{"compound": "Au₂O₁₁Pt₄", "space_group": "#84", "system": "interstitial O", "method": "ML-HSE06", "remark": "further charges may be stable", "(+/0) charge transition level above the VBM [eV]": 0.35}
{"compound": "ScSbO3", "space_group": "R-3", "system": "Cl on O's site", "method": "ML-HSE06", "remark": "further charges may be stable", "(+/0) charge transition level above the VBM [eV]": 2.73}
{"compound": "As₃CdNb₃O₁₆", "space_group": "#2", "system": "interstitial Li atom", "method": "ML-HSE06", "remark": "further charges may be stable", "(+/0) charge transition level above the VBM [eV]": 3.83}
{"compound": "ordered Ba₁.₅Sr₀.₅CaCrN₃", "space_group": "#14", "system": "vacant N site", "method": "ML-r2SCAN with HSE06 band edges", "remark": "further charges may be stable", "(+/0) charge transition level above the VBM [eV]": 0.95}
{"compound": "CuAsO4", "space_group": "C2/m", "system": "N on O's site", "method": "ML-HSE06", "remark": "further charges may be stable", "(+/0) charge transition level above the VBM [eV]": 0.65}
{"compound": "Cs₂MgS₄Sn", "space_group": "#82", "system": "Sn on the S site", "method": "ML-DD-RSH-CAM", "remark": "further charges may be stable", "(+/0) charge transition level above the VBM [eV]": 2.46}
{"compound": "GeMg₂Se₄", "space_group": "#40", "system": "vacant Se site", "method": "ML-DD-RSH-CAM", "remark": "further charges may be stable", "(+/0) charge transition level above the VBM [eV]": 1.32}
{"compound": "B₅Se₂Si₅", "space_group": "#1", "system": "Se on the Si site", "method": "ML-r2SCAN with HSE06 band edges", "remark": "further charges may be stable", "(+/0) charge transition level above the VBM [eV]": 0.72}
{"compound": "AsInTeZn", "space_group": "#160", "system": "Cu dopant on an As site", "method": "ML-r2SCAN+rVV10 with HSE06 band edges", "remark": "further charges may be stable", "(+/0) charge transition level above the VBM [eV]": 0.16}
{"compound": "Ag₂F₂O₆Se₂Zr", "space_group": "#64", "system": "Nb dopant on a Zr site", "method": "ML-r2SCAN with HSE06 band edges", "remark": "further charges may be stable", "(+/0) charge transition level above the VBM [eV]": 2.01}
{"compound": "BiOF", "space_group": "R-3m", "system": "O vacancy", "method": "ML-DD-RSH-CAM", "remark": "further charges may be stable", "(+/0) charge transition level above the VBM [eV]": 3.79}
{"compound": "Ta4AlGaCo4Sb2", "space_group": "Fmm2", "system": "Ni on Co's site", "method": "ML-r2SCAN with HSE06 band edges", "remark": "further charges may be stable", "(+/0) charge transition level above the VBM [eV]": 0.62}
{"compound": "GaN₂P", "space_group": "#122", "system": "Cr dopant on a Ga site", "method": "ML-r2SCAN with HSE06 band edges", "remark": "further charges may be stable", "(+/0) charge transition level above the VBM [eV]": 1.27}
{"compound": "RbPt2S3", "space_group": "R-3m", "system": "F on S's site", "method": "ML-HSE06", "remark": "further charges may be stable", "(+/0) charge transition level above the VBM [eV]": 0.97}
{"compound": "GeIn₂O₉Re₂", "space_group": "#162", "system": "interstitial Re", "method": "ML-r2SCAN with HSE06 band edges", "remark": "further charges may be stable", "(+/0) charge transition level above the VBM [eV]": 1.54}
{"compound": "CaN₂Zr", "space_group": "#141", "system": "interstitial Ca", "method": "ML-r2SCAN with HSE06 band edges", "remark": "further charges may be stable", "(+/0) charge transition level above the VBM [eV]": 1.20}
{"compound": "low-temperature Ge₃Ru₂", "system": "Pt dopant on a Ge site", "method": "ML-HSE06", "remark": "further charges may be stable", "(+/0) charge transition level above the VBM [eV]": 0.22}
{"compound": "CuPN2", "space_group": "I-42d", "system": "Li on Cu's site", "method": "ML-r2SCAN with HSE06 band edges", "remark": "further charges may be stable", "(+/0) charge transition level above the VBM [eV]": 0.13}
{"compound": "Ca₂P₂Sr", "space_group": "#164", "system": "P on the Ca site", "method": "ML-DD-RSH-CAM", "remark": "further charges may be stable", "(+/0) charge transition level above the VBM [eV]": 1.60}
{"compound": "PtRuSn₂Ta₂", "space_group": "#122", "system": "P dopant on a Sn site", "method": "ML-DD-RSH-CAM", "remark": "further charges may be stable", "(+/0) charge transition level above the VBM [eV]": 1.29}
{"compound": "Au₂F₈Zn", "space_group": "#14", "system": "interstitial F", "method": "ML-HSE06", "remark": "further charges may be stable", "(+/0) charge transition level above the VBM [eV]": 0.98}
{"compound": "AgBaSe₃Y", "space_group": "#63", "system": "vacant Se site", "method": "ML-r2SCAN+rVV10 with HSE06 band edges", "remark": "further charges may be stable", "(+/0) charge transition level above the VBM [eV]": 1.04}
{"compound": "Ag2Al2O3S", "space_group": "Pm", "system": "Al vacancy", "method": "ML-r2SCAN with HSE06 band edges", "remark": "further charges may be stable", "(+/0) charge transition level above the VBM [eV]": 0.60}
{"compound": "O₅Rb₂Ti₂", "space_group": "#129", "system": "C dopant on an O site", "method": "ML-r2SCAN with HSE06 band edges", "remark": "further charges may be stable", "(+/0) charge transition level above the VBM [eV]": 2.72}
{"compound": "ordered Ga₀.₂₅Al₀.₇₅N", "space_group": "#31", "system": "interstitial Al", "method": "ML-r2SCAN with HSE06 band edges", "remark": "further charges may be stable", "(+/0) charge transition level above the VBM [eV]": 4.35}
{"compound": "AgNaCO3", "space_group": "P1", "system": "Sm on Na's site", "method": "ML-DD-RSH-CAM", "remark": "further charges may be stable; 4f levels left out", "(+/0) charge transition level above the VBM [eV]": 4.35}
{"compound": "BaSr2F6", "space_group": "I4/mmm", "system": "Li on Sr's site", "method": "ML-HSE06", "remark": "further charges may be stable", "(+/0) charge transition level above the VBM [eV]": 0.57}
{"compound": "orthorhombic CaF₃K", "space_group": "#62", "system": "Pm dopant on a Ca site", "method": "ML-DD-RSH-CAM", "remark": "further charges may be stable; 4f levels left out", "(+/0) charge transition level above the VBM [eV]": 8.97}
{"compound": "AlCa₂O₅Y", "space_group": "#14", "system": "Ca on the Y site", "method": "ML-HSE06", "remark": "further charges may be stable", "(+/0) charge transition level above the VBM [eV]": 0.38}
{"compound": "GdBe3As3", "space_group": "R-3", "system": "interstitial As", "method": "ML-HSE06", "remark": "further charges may be stable", "(+/0) charge transition level above the VBM [eV]": 0.25}
{"compound": "LuTaO4", "space_group": "P2/c", "system": "Zr on Lu's site", "method": "ML-r2SCAN with HSE06 band edges", "remark": "further charges may be stable", "(+/0) charge transition level above the VBM [eV]": 4.90}
{"compound": "Ga7InP8", "space_group": "F-43m", "system": "Ge on P's site", "method": "ML-HSE06", "remark": "further charges may be stable", "(+/0) charge transition level above the VBM [eV]": 0.10}